Wherever a method is named below, the value is a machine-learned estimate of what it would give, not a calculation or measurement. Some random noise has been added.

Surrogate HSE06 neutral-state binding energy for the 1NN complex of interstitial Cu with the Mg monovacancy in rock-salt MgO: 8.2 eV.
Going by surrogate HSE06, the pair binding energy for the C-on-Mo substitution directly beside the As_Mo substitutional defect in monolayer MoTe2 (remark: all defects neutral) should be 1.1 eV.
Method: surrogate HSE06; property: binding energy; structure: the Cl_P substitutional defect and one Co atom in place of a host Ga atom in adjacent positions in the GaP lattice (remark: all defects neutral); value: 0.69 eV.
The value we adopt for the surrogate HSE06 neutral-state binding energy of Ba occupying one W site adjacent to the Li_i defect in WSe2 (P63/mmc) is about 1.5 eV.
Surrogate HSE06 | a pair of adjacent defects in CeO2 (Fm-3m) comprising an extra Cu atom between lattice sites and a single Ru interstitial | complex binding energy (sum of the two neutral formation energies minus that of the neutral pair) | 1.0 eV
The surrogate HSE06 functional places the binding energy (energy released when two neutral defects form a neutral pair) for an extra Hf atom between lattice sites taken up by a vacancy on the O sublattice in SrTiO3 at 0.2 eV.
In the case of the nearest-neighbour configuration of an extra B atom on the monolayer and an adsorbed Al atom in monolayer MoS2, the pair binding strength (energy by which the neutral pair lies below its separate neutral constituents) from surrogate HSE06 is about 1.2 eV.
The binding energy for the nearest-neighbour pair of an extra Cr atom between lattice sites and substitutional C on the N site in β-Si3N4 (remark: all defects neutral), according to surrogate HSE06, is 4.4 eV.
